Machine-learning estimates, not calculations

Compound, Space group, Case, Method, Result
HfO2, P21/c, "-6 state of vacancy-assisted Be on Hf sites (with V_Hf), monoclinic", ML-estimated r2SCAN, migration barrier 1.85 eV
bulk 2H-WSe2, -, +3 state of mobile interstitial Fe, ML-HSE06, migration barrier 1.06 eV
ZnTe, F-43m, "He migration by the interstitial mechanism, zinc-blende, charge +2", ML-predicted r2SCAN, rate-limiting migration barrier 0.74 eV
MgO, Fm-3m, "+2 state of the Co interstitial, rock-salt", ML-estimated r2SCAN, rate-limiting migration barrier 0.56 eV
GaN, P63mc, "0 state of interstitial Fe, wurtzite", estimated HSE06, migration barrier 0.92 eV
HfZrO4, Pc, "+5 state of interstitial Ta, ordered ferroelectric", ML-predicted r2SCAN, kinetic barrier to long-range diffusion 2.42 eV
SrTiO3, I4/mcm, "interstitial Re diffusion, tetragonal, charge +3", ML-predicted HSE06, migration barrier 2.37 eV
SiGe, -, "interstitial Ta atom, q = +4, ordered zinc-blende", ML-predicted HSE06, kinetic barrier to long-range diffusion 2.06 eV
BN, F-43m, "Be_B bound to a nearest-neighbour B vacancy with charge -4, zinc-blende", ML-predicted r2SCAN, diffusion barrier 3 eV
Al2O3, R-3c, "W(i) carrying total charge +1, corundum", estimated r2SCAN, hopping barrier for long-range diffusion 2.83 eV
rhombohedral LaAlO3, -, I on interstitial sites carrying total charge +1, ML-r2SCAN, activation energy for migration 1.45 eV
4H-SiC, -, Ru_i in the +4 charge state, estimated r2SCAN, migration barrier 2.99 eV